Estimates for ideal, clean interfaces

compound  method  remark  result
MoO2(100) with a Tl(0001) overlayer  estimated r2SCAN+rVV10  this method has passed no lab check, and failed one on pairs that react  separation work 0.7 J m⁻²
P63/mmc Nb2GaC(0001) on Pm-3m ErMg(100)  estimated r2SCAN+rVV10  -  ideal work of separation (W_sep) 3.2 J m⁻²
tetragonal AuI(001) deposited on cubic FeS2(100)  estimated r2SCAN+rVV10  -  ideal work of separation (W_sep) 0.3 J m⁻²
trigonal Sc2C(0001) deposited on cubic ScPt3(110)  estimated r2SCAN+rVV10  -  ideal work of separation (W_sep) 4.5 J m⁻²
cubic NiAl(110) deposited on orthorhombic RuGa2(001)  estimated r2SCAN+rVV10  this method failed a lab check: work of separation  ideal work of separation (W_sep) 3.4 J m⁻²
NaF(110) with a Rh(001) overlayer  estimated r2SCAN+rVV10  this method failed a lab check: a work of adhesion's change between two substrates  separation work 0.7 J m⁻²
P63/mmc Co(0001) on Pm-3m LaCd(111)  estimated r2SCAN+rVV10  -  ideal work of separation (W_sep) 2.7 J m⁻²
cubic Co2MnSi(211) deposited on tetragonal Nb5Si3(100)  estimated r2SCAN+rVV10  -  ideal work of separation (W_sep) 4 J m⁻²
tetragonal NaMgAs(001) deposited on tetragonal PdS(101)  estimated r2SCAN+rVV10  -  ideal work of separation (W_sep) 1 J m⁻²
cubic Ac(110) deposited on trigonal Ti2O(10-10)  estimated r2SCAN+rVV10  -  ideal work of separation (W_sep) 2.5 J m⁻²
monoclinic Ta2Se3(10-1) deposited on cubic Ta(110)  estimated r2SCAN+rVV10  -  ideal work of separation (W_sep) 2 J m⁻²
monoclinic TaON(100) deposited on hexagonal AlN(10-10)  estimated r2SCAN+rVV10  -  ideal work of separation (W_sep) 2.1 J m⁻²
orthorhombic Ta5B6(010) deposited on orthorhombic Hf3AlN(021)  estimated r2SCAN+rVV10  -  ideal work of separation (W_sep) 5.3 J m⁻²
Pm-3m Cu3Au(110) on C2/m TaSb2(20-1)  estimated r2SCAN+rVV10  -  ideal work of separation (W_sep) 2.1 J m⁻²
cubic PbF2(110) deposited on cubic CrN(100)  estimated r2SCAN+rVV10  -  ideal work of separation (W_sep) 1 J m⁻²
cubic TbTe(100) deposited on rhombohedral Ga3PO7(11-20)  estimated r2SCAN+rVV10  this method failed a lab check: work of separation  ideal work of separation (W_sep) 2 J m⁻²
orthorhombic KO(110) deposited on orthorhombic SrSnO3(001)  estimated r2SCAN+rVV10  -  ideal work of separation (W_sep) 0.9 J m⁻²
cubic Rh(111) deposited on cubic InSb(111)A  estimated r2SCAN+rVV10  this method failed a lab check: work of separation  ideal work of separation (W_sep) 2.8 J m⁻²
orthorhombic ZrPtGe(001) deposited on hexagonal NbAu2(11-20)  estimated r2SCAN+rVV10  -  ideal work of separation (W_sep) 3.4 J m⁻²
cubic Mo3Si(100) deposited on orthorhombic Sr3SiO(010)  estimated r2SCAN+rVV10  this method failed a lab check: work of separation  ideal work of separation (W_sep) 2 J m⁻²
P63/mmc Er(10-10) on P-3m1 CaZn2P2(0001)  estimated r2SCAN+rVV10  this method failed a lab check: work of separation  ideal work of separation (W_sep) 2.4 J m⁻²
R-3m PdCoO2(0001) on Pbca HfO2(011)  estimated r2SCAN+rVV10  this method failed a lab check: work of separation  ideal work of separation (W_sep) 2.3 J m⁻²
orthorhombic Pd2B(101) deposited on hexagonal LaGa2(10-11)  estimated r2SCAN+rVV10  -  ideal work of separation (W_sep) 2.6 J m⁻²
NbC(110) with a Rh(111) overlayer  estimated r2SCAN+rVV10  this method has passed no lab check, and failed one on pairs that react  separation work 4.9 J m⁻²